ML-DD-RSH-CAM gives Co on Mg's site in MgScBO4 (Pnma) (remark: further charges may be stable) a (0/-) acceptor level above the valence band of 6.6 eV.